Neural-network predictions for materials that may not exist (not simulated directly)

Crystal; Method; Remark; Result
Pnma CuSbS2(001)/I-42d CuInSe2(101); ML-r2SCAN+rVV10 with HSE06 band edges; -; hole barrier from CuSbS2 into CuInSe2 -0.20 eV
Ibam Ba2ZnSb2(011)/P6_3/mmc MoTe2(0001); ML-r2SCAN+rVV10 with HSE06 band edges; -; hole barrier from Ba2ZnSb2 into MoTe2 0.94 eV
Fm-3m SnTe(100)/I4/mmm CaO2(001), lattice match 2; ML-r2SCAN+rVV10 with HSE06 band edges; -; hole barrier from SnTe into CaO2 2.40 eV
R-3m AgScO2(0001)/I-42d AgInTe2(001); ML-r2SCAN+rVV10 with HSE06 band edges; -; hole barrier from AgScO2 into AgInTe2 -0.96 eV
Fm-3m MgO(100)/P-3m1 SnSe2(0001); ML-r2SCAN+rVV10 with HSE06 band edges; -; hole barrier from MgO into SnSe2 -0.26 eV
F-43m ScPtSb(100)/I-43d Bi4Si3O12(110); ML-r2SCAN+rVV10 with HSE06 band edges; -; hole barrier from ScPtSb into Bi4Si3O12 3.37 eV
P2/c ZnWO4(010)/I4_1/amd CaCrO4(110); ML-r2SCAN+rVV10 with HSE06 band edges; -; hole barrier from ZnWO4 into CaCrO4 0.54 eV
P4/nmm BiOF(001) on F-43m SiGe(110); ML-r2SCAN+rVV10 with HSE06 band edges; -; hole barrier from BiOF into SiGe -3.79 eV
Fm-3m SrO(100)/F-43m InSb(100), lattice match 2; ML-r2SCAN+rVV10 with HSE06 band edges; -; hole barrier from SrO into InSb -2.69 eV
P6_3mc GaN(11-20)/Pm-3m SrTiO3(110); ML-r2SCAN+rVV10 with HSE06 band edges; -; hole barrier from GaN into SrTiO3 1.45 eV
Fm-3m Rb2TeCl6(110) on R-3m NaTmS2(10-14); ML-r2SCAN+rVV10 with HSE06 band edges; 4f levels left out; hole barrier from Rb2TeCl6 into NaTmS2 -1.51 eV
Fm-3m LiCl(100)/P6_3/mmc BN(0001), lattice match 2; ML-r2SCAN+rVV10 with HSE06 band edges; -; hole barrier from LiCl into BN -1.06 eV
P-3m1 Pd3P2S8(0001)/P6_3/mmc WSe2(0001); ML-r2SCAN+rVV10 with HSE06 band edges; -; hole barrier from Pd3P2S8 into WSe2 -1.93 eV
Fm-3m GeTe(110) on Pa-3 RuTe2(110), fit 2; ML-r2SCAN+rVV10 with HSE06 band edges; -; hole barrier from GeTe into RuTe2 1.06 eV
R3m MoS2(0001)/F-43m LiZnP(110); ML-r2SCAN+rVV10 with HSE06 band edges; -; hole barrier from MoS2 into LiZnP -0.75 eV
P-31m SrSb2O6(10-11)/Fddd Ag2SO4(011); ML-r2SCAN+rVV10 with HSE06 band edges; -; hole barrier from SrSb2O6 into Ag2SO4 -1.48 eV
Pm-3m KMgF3(110) on R-3c LaAlO3(10-14); ML-r2SCAN+rVV10 with HSE06 band edges; -; hole barrier from KMgF3 into LaAlO3 -3.33 eV
P6_3/mmc BN(0001)/Fd-3m MgAl2O4(111); ML-r2SCAN+rVV10 with HSE06 band edges; -; hole barrier from BN into MgAl2O4 -1.19 eV
R-3m KErS2(10-14)/F-43m CdTe(110); ML-r2SCAN+rVV10 with HSE06 band edges; 4f levels left out; hole barrier from KErS2 into CdTe -0.83 eV
Fm-3m PbF2(110)/I-42d CuInS2(101); ML-r2SCAN+rVV10 with HSE06 band edges; -; hole barrier from PbF2 into CuInS2 -2.49 eV
P6_3mc CdSe(11-20)/Pbcn CaNb2O6(010); ML-r2SCAN+rVV10 with HSE06 band edges; -; hole barrier from CdSe into CaNb2O6 2.51 eV
P4_2/mnm GeO2(100)/Fd-3m ZnAl2S4(100); ML-r2SCAN+rVV10 with HSE06 band edges; -; hole barrier from GeO2 into ZnAl2S4 -2.12 eV
P4_2/mnm ZnSb2O6(100)/P6_3/mmc BN(0001), lattice match 2; ML-r2SCAN+rVV10 with HSE06 band edges; -; hole barrier from ZnSb2O6 into BN -2.43 eV
Fm-3m Li2Se(110)/Fm-3m SnF3(100); ML-r2SCAN+rVV10 with HSE06 band edges; -; hole barrier from Li2Se into SnF3 2.08 eV
Fm-3m Rb2O(111)/Cmcm BaPdS2(010); ML-r2SCAN+rVV10 with HSE06 band edges; -; hole barrier from Rb2O into BaPdS2 0.05 eV
R-3c AlF3(10-14)/P-62m CaP(10-10); ML-r2SCAN+rVV10 with HSE06 band edges; -; hole barrier from AlF3 into CaP -7.15 eV
F-43m YPtSb(110)/6H SiC(10-10); ML-r2SCAN+rVV10 with HSE06 band edges; -; hole barrier from YPtSb into SiC 1.68 eV
P4_12_12 SiO2(100)/I4/mmm K2HgO2(001); ML-r2SCAN+rVV10 with HSE06 band edges; -; hole barrier from SiO2 into K2HgO2 -2.23 eV
Fm-3m Li2Se(110)/F-43m GaAs(110); ML-r2SCAN+rVV10 with HSE06 band edges; -; hole barrier from Li2Se into GaAs -1.73 eV
Fm-3m SrS(100)/Pbca HfO2(001); ML-r2SCAN+rVV10 with HSE06 band edges; -; hole barrier from SrS into HfO2 2.29 eV
C2/c GdNbO4(010)/I-42d CuBSe2(101), lattice match 2; ML-r2SCAN+rVV10 with HSE06 band edges; 4f levels left out; hole barrier from GdNbO4 into CuBSe2 -3.54 eV
R3m MoS2(0001)/P-42m AgIn5Se8(001); ML-r2SCAN+rVV10 with HSE06 band edges; -; hole barrier from MoS2 into AgIn5Se8 0.18 eV